# Properties predicted by machine learning (not first-principles results)

compound; space group; functional; plasmonic figure of merit −ε′/ε″ at 633 nm
Mg3Ca7P4; C2/m; ML-r2SCAN; 0.00